Estimates from a network trained on simulations for known or invented materials:

When tetragonal BeSO4·4H2O (space group I-4c2) is calculated with ML-r2SCAN+rVV10, the predicted electronic band gap is 6.2 eV. We ran ML-r2SCAN+rVV10 with HSE06 band edges on P6/mmm TiB2(10-11) on F-43m AlAs(110) (remark: this method failed a lab check) and found that its φ_Bn is 0.6 eV. When GaAlON glass (44.6 at.% Ga, 2.3 at.% Al, 18.6 at.% O and 34.5 at.% N) is calculated with ML-r2SCAN+rVV10 (remark: a learned potential made the glass), the Young's modulus (Y) is 142 GPa. We ran ML-r2SCAN+rVV10 on the monoclinic Ag2K2S4Th(111) surface (space group C2/m) and found that its E_surf is 0.5 J/m². We ran ML-r2SCAN on orthorhombic BiMo2Ta27W10 (space group Amm2) and found that its bulk modulus B is 229 GPa. When hexagonal BrFN3Zr4 (space group P6_3/mmc) is calculated with ML-r2SCAN, the predicted electronic band gap is 0.0 eV. When CuZn(110) on In2O3(11−20) (corundum structure) is calculated with ML-r2SCAN+rVV10 (remark: this method failed a lab check), the W_sep is 1.5 J/m². When amorphous Hf67Ge22Ti11 oxide is calculated with ML-r2SCAN (remark: a learned potential made the glass), the static dielectric constant ε_0 is 17. When Te-Ge-Si-Se glass (18 at.% Ge, 4 at.% Si and 3 at.% Se, balance Te) is calculated with an ML model of a learned potential, the density is 5.2 g cm⁻³. When the orthorhombic B2O5Sn(131) surface (space group Amm2) is calculated with ML-r2SCAN, the ionization energy is 7.7 eV. When Cmc21 Si2N2O(110) on R-3m KPrO2(10-14) is calculated with ML-r2SCAN+rVV10 with HSE06 band edges (remark: 4f levels left out), the E_v(Si2N2O) - E_v(KPrO2) is 0.1 eV. When tetragonal FK2NbO3 (space group I4mm) is calculated with ML-HSE06, the electronic contribution to the dielectric constant is 3.1. When RbCl (100) (Fm-3m) with a BiTaO4 (110) (Pnna) overlayer is calculated with ML-r2SCAN+rVV10 (remark: this method failed a lab check), the W_sep is 0.4 J/m². When Fe_{Ca} in orthorhombic dicalcium aluminate (Ca2Al2O5) (space group Fmmm) (Δμ at the growth limit of lowest defect ΔH_f) is calculated with ML-r2SCAN with HSE06 band edges (remark: further charges may be stable), the defect formation energy E^f for a mid-gap Fermi level is 1.2 eV. We ran ML-r2SCAN+U on orthorhombic Mg16Mo8O48Sc7Ti (space group Fmm2) and found that its formation energy from the elements is -2.9 eV per atom. When Ga-As-Si-Ge-Sb glass (31 at.% As, 15 at.% Si, 11 at.% Ge and 6 at.% Sb, balance Ga) is calculated with ML-HSE06 (remark: a learned potential made the glass), the predicted electronic band gap ignoring tail states is 1.8 eV.